Estimated by a model fitted to DFT

With ML-estimated r²SCAN+rVV10, we obtain for hexagonal MoP(10-10) covered by full-Heusler Co$_2$MnGe(110) a work of separation of 3.39 J/m². Calculations on Im-3m Ta(111) on I4/mcm Zr2Ni(110) with ML-estimated r²SCAN+rVV10 yield a work of separation of 4 J/m². Calculations on tetragonal BiOF(001) covered by corundum-type Mg$_4$Nb$_2$O$_9$(0001) with ML-estimated r²SCAN+rVV10 yield a work of separation of 0.8 J/m². With ML-estimated r²SCAN+rVV10, we obtain for cubic CuI(111)A covered by cubic NiAl(111) (remark: this method failed a lab check: work of separation) a work of separation of 1.63 J/m². Calculations on Cmmm Nb5B6(010) on P63mc GaN(10-10) with ML-estimated r²SCAN+rVV10 (remark: this method failed a lab check: work of separation) yield a work of separation of 3.01 J/m². Calculations on hexagonal Nb$_2$AlC(0001) covered by MgCu2-type ZrW$_2$(111) with ML-estimated r²SCAN+rVV10 yield a work of separation of 6.39 J/m². Calculations on P4132 Ta3Al2C(110) on Pm-3m YbPd(110) with ML-estimated r²SCAN+rVV10 yield a work of separation of 2.9 J/m². Calculations on the Pa (110) (I4/mmm)/K2PtCl6 (100) (Fm-3m) interface with ML-estimated r²SCAN+rVV10 (remark: this method failed a lab check: work of separation) yield a work of separation of 1.66 J/m². With ML-estimated r²SCAN+rVV10, we obtain for tetragonal BaSrTi$_2$O$_6$(110) [perovskite (100)] covered by orthorhombic SrHfO$_3$(010) a work of separation of 3.11 J/m². Calculations on Pnnm NiSb2(010) on P63mc Ru7B3(10-10) with ML-estimated r²SCAN+rVV10 yield a work of separation of 2.54 J/m². Calculations on Ag(111) on RhSi(110) (FeSi structure) with ML-estimated r²SCAN+rVV10 (remark: this method has passed no lab check, and failed one on pairs that react) yield a work of separation of 2.16 J/m². With ML-estimated r²SCAN+rVV10, we obtain for orthorhombic ScSi(001) covered by tetragonal Zr$_5$Te$_4$(110) a work of separation of 1.32 J/m². With ML-estimated r²SCAN+rVV10, we obtain for hcp Er(10-11) covered by cubic TiW(110) [bcc (110)] a work of separation of 3.21 J/m². With ML-estimated r²SCAN+rVV10, we obtain for rhombohedral Y$_2$C(0001) covered by face-centered cubic Al(111) a work of separation of 2.42 J/m². Calculations on orthorhombic Nb$_5$B$_6$(010) covered by L12 TmIn$_3$(111) with ML-estimated r²SCAN+rVV10 yield a work of separation of 3.23 J/m². Calculations on Im-3m Nb(111) on P-3m1 Ni2In3(01-11) with ML-estimated r²SCAN+rVV10 yield a work of separation of 3.09 J/m².